# Output of a DFT surrogate for known or invented materials (not calculations)

Crystal, Method, Remark, Result
InGaAs (87.5% In)–AlGaSb (37.5% Al) heterointerface (substrate: ZnSe(110)), ML-HSE06 + SOC, this method failed a lab check, VBO (In0.875Ga0.125As − Al0.375Ga0.625Sb) -0.7 eV
GaAsSb (75% Sb)–Zn0.5625Cd0.25Mg0.1875Te heterointerface (substrate: GaSb(001)), ML-HSE06 + SOC, this method failed a lab check, VBO (GaAs0.25Sb0.75 − Zn0.5625Cd0.25Mg0.1875Te) 0.7 eV
In0.125Ga0.875Sb/AlAs0.3125Sb0.6875 on GaSb(001), ML-HSE06 + SOC, this method failed a lab check, VBO (In0.125Ga0.875Sb − AlAs0.3125Sb0.6875) 0.6 eV
Al0.0625Ga0.9375As0.5625Sb0.4375–InGaAs (56.25% In) heterointerface (substrate: GaAs0.4375Sb0.5625(110)), ML-HSE06 + SOC, this method failed a lab check, VBO (Al0.0625Ga0.9375As0.5625Sb0.4375 − In0.5625Ga0.4375As) 0.3 eV
In0.8125Al0.125Ga0.0625As–InAsP (68.75% P) heterointerface (substrate: InP(001)), ML-HSE06 + SOC, this method failed a lab check, VBO (In0.8125Al0.125Ga0.0625As − InAs0.3125P0.6875) 0.3 eV
InAlN (31.25% In)–MgZnO (37.5% Mg) heterointerface (substrate: ZnO(0001)), ML-HSE06 + SOC, this method failed a lab check, VBO (In0.3125Al0.6875N − Mg0.375Zn0.625O) 0.2 eV
In0.375Ga0.625P0.125Sb0.875/In0.1875Al0.8125As0.125Sb0.875 on GaSb(001), ML-HSE06 + SOC, this method failed a lab check, VBO (In0.375Ga0.625P0.125Sb0.875 − In0.1875Al0.8125As0.125Sb0.875) 0.4 eV
In0.125Al0.1875Ga0.6875Sb–AlAs heterointerface (substrate: InAs(110)), ML-HSE06 + SOC, this method failed a lab check, VBO (In0.125Al0.1875Ga0.6875Sb − AlAs) 0.9 eV
GaP–Al0.9375Ga0.0625As0.0625P0.9375 heterointerface (substrate: GaAs(001)), ML-HSE06 + SOC, this method failed a lab check, VBO (GaP − Al0.9375Ga0.0625As0.0625P0.9375) 0.5 eV
InGaAs (12.5% In)–SiGe (78.125% Ge) heterointerface (substrate: Si0.25Ge0.75(001)), ML-HSE06 + SOC, this method failed a lab check, VBO (In0.125Ga0.875As − Si0.21875Ge0.78125) -0.3 eV
ZnS–ZnSSe (31.25% Se) heterointerface (substrate: ZnS0.75Te0.25(001)), ML-HSE06 + SOC, this method failed a lab check, VBO (ZnS − ZnS0.6875Se0.3125) -0.2 eV
AlP0.25Sb0.75/In0.625Al0.375P0.375Sb0.625 on GaAs0.3125Sb0.6875(110), ML-HSE06 + SOC, this method failed a lab check, VBO (AlP0.25Sb0.75 − In0.625Al0.375P0.375Sb0.625) -0.3 eV
AlGaP (81.25% Al)–AlAsP (81.25% P) heterointerface (substrate: GaAs0.375P0.625(110)), ML-HSE06 + SOC, this method failed a lab check, VBO (Al0.8125Ga0.1875P − AlAs0.1875P0.8125) 0.0 eV
Zn0.5625Cd0.4375Se0.375Te0.625–InGaAs (93.75% In) heterointerface (substrate: GaSb(110)), ML-HSE06 + SOC, this method failed a lab check, VBO (Zn0.5625Cd0.4375Se0.375Te0.625 − In0.9375Ga0.0625As) -0.3 eV
Si/In0.3125Ga0.6875P on In0.25Ga0.75As(110), ML-HSE06 + SOC, this method failed a lab check, VBO (Si − In0.3125Ga0.6875P) 0.3 eV
AlGaAs (68.75% Al)–Ge heterointerface (substrate: Al0.3125Ga0.6875P(001)), ML-HSE06 + SOC, this method failed a lab check, VBO (Al0.6875Ga0.3125As − Ge) -1.1 eV
In0.3125Al0.6875P/Zn0.1875Mg0.8125S on GaAs(110), ML-HSE06 + SOC, this method failed a lab check, VBO (In0.3125Al0.6875P − Zn0.1875Mg0.8125S) 1.7 eV
ZnS0.125Se0.875/In0.625Al0.375As0.625P0.375 on InP(001), ML-HSE06 + SOC, this method failed a lab check, VBO (ZnS0.125Se0.875 − In0.625Al0.375As0.625P0.375) -0.4 eV
InGaAs (62.5% In)–InGaAs (56.25% In) heterointerface (substrate: InP(001)), ML-HSE06 + SOC, this method failed a lab check, VBO (In0.625Ga0.375As − In0.5625Ga0.4375As) 0.0 eV
ZnO–In0.125Al0.5625Ga0.3125N heterointerface (substrate: ZnO(0001)), ML-HSE06 + SOC, this method failed a lab check, VBO (ZnO − In0.125Al0.5625Ga0.3125N) 0.3 eV
ZnMgSe (81.25% Zn)–GaPSb (75% Sb) heterointerface (substrate: In0.75Ga0.25As(001)), ML-HSE06 + SOC, this method failed a lab check, VBO (Zn0.8125Mg0.1875Se − GaP0.25Sb0.75) -1.4 eV
In0.125Ga0.875As0.8125P0.1875–Si heterointerface (substrate: Si0.25Ge0.75(110)), ML-HSE06 + SOC, this method failed a lab check, VBO (In0.125Ga0.875As0.8125P0.1875 − Si) 0.2 eV
InGaP (93.75% In)–MgS0.5Se0.1875Te0.3125 heterointerface (substrate: InP(110)), ML-HSE06 + SOC, this method failed a lab check, VBO (In0.9375Ga0.0625P − MgS0.5Se0.1875Te0.3125) 0.7 eV
Ge–AlP heterointerface (substrate: Si0.03Ge0.97(001)), ML-HSE06 + SOC, this method failed a lab check, VBO (Ge − AlP) 1.5 eV